Machine-learning estimates, not calculations

ML-estimated r2SCAN+rVV10 run on hexagonal Zr5Ge3(0001) with an AlB2-type YbSi2(11-20) overlayer finished: W_sep = 2.8 J/m2
ML-estimated r2SCAN+rVV10 run on cubic LaSe(100) with an orthorhombic Ag3Sn(001) overlayer finished: W_sep = 1.3 J/m2
ML-estimated r2SCAN+rVV10 run on orthorhombic BiInO3(010) with a cubic MgRh2O4(110) overlayer finished: W_sep = 2.7 J/m2
ML-estimated r2SCAN+rVV10 run on Re(0001)–delafossite-type PdCoO2(01−12) interface (remark: this method has passed no lab check, and failed one on pairs that react) finished: W_sep = 2.8 J/m2
ML-estimated r2SCAN+rVV10 run on tetragonal TiAl(101) with a C40 TaGe2(10-11) overlayer finished: W_sep = 3.1 J/m2
ML-estimated r2SCAN+rVV10 run on cubic ScPdSb(100) with a fcc Pd(100) overlayer (remark: this method failed a lab check: work of separation) finished: W_sep = 3 J/m2
ML-estimated r2SCAN+rVV10 run on tetragonal FePd(001) with a C15 YRh2(111) overlayer finished: W_sep = 3.8 J/m2
ML-estimated r2SCAN+rVV10 run on Cmcm NiB(010) on P6/mmm LaCu2(0001) finished: W_sep = 2.9 J/m2
ML-estimated r2SCAN+rVV10 run on R-3m TlBiS2(10-14) on Cmcm CaPtO3(010) finished: W_sep = 1.3 J/m2
ML-estimated r2SCAN+rVV10 run on bcc Mo(100) with a D03 LaMg3(111) overlayer finished: W_sep = 3 J/m2
ML-estimated r2SCAN+rVV10 run on hexagonal Zn(0001) with an AuCu3-type TmIn3(100) overlayer finished: W_sep = 1.6 J/m2
ML-estimated r2SCAN+rVV10 run on Fd-3m MgRh2O4(110) on R-3m CuAlO2(01-12) finished: W_sep = 1.5 J/m2
ML-estimated r2SCAN+rVV10 run on Fm-3m Cu(111) on Fm-3m Co2MnGa(111) finished: W_sep = 3.6 J/m2
ML-estimated r2SCAN+rVV10 run on R-3m Pt3Te4(0001) on P63/mmc Ru(0001) finished: W_sep = 2.2 J/m2
ML-estimated r2SCAN+rVV10 run on hexagonal LaZn5(10-10) with a tetragonal NbP(001) overlayer finished: W_sep = 3.3 J/m2
ML-estimated r2SCAN+rVV10 run on tetragonal TiAl(101) with a C40 NbGe2(10-11) overlayer finished: W_sep = 3.1 J/m2
ML-estimated r2SCAN+rVV10 run on tetragonal InGaSb2(100) [zincblende (110)] with a tetragonal InGaP2(112) [zincblende (110)] overlayer finished: W_sep = 0.7 J/m2
ML-estimated r2SCAN+rVV10 run on orthorhombic Ru4Si3(001) with a tetragonal Hf3Ge(110) overlayer finished: W_sep = 4.9 J/m2
ML-estimated r2SCAN+rVV10 run on P4/mmm NbRu(110) on I41/amd Sn(110) finished: W_sep = 3 J/m2
ML-estimated r2SCAN+rVV10 run on Sr(111) on MoO2(−101) (tugarinovite structure) (remark: this method has passed no lab check, and failed one on pairs that react) finished: W_sep = 2.4 J/m2
ML-estimated r2SCAN+rVV10 run on cubic LaMg2(100) with a D03 LaMg3(111) overlayer finished: W_sep = 1.8 J/m2
ML-estimated r2SCAN+rVV10 run on rhombohedral Sr2NBr(0001) with an orthorhombic ZrTe5(010) overlayer (remark: this method failed a lab check: work of separation) finished: W_sep = 0.4 J/m2
ML-estimated r2SCAN+rVV10 run on Fm-3m KH(100) on I41/a BaWO4(001) finished: W_sep = 0.4 J/m2
ML-estimated r2SCAN+rVV10 run on hexagonal WC(10-10) with a hexagonal Pt2Si3(0001) overlayer finished: W_sep = 3 J/m2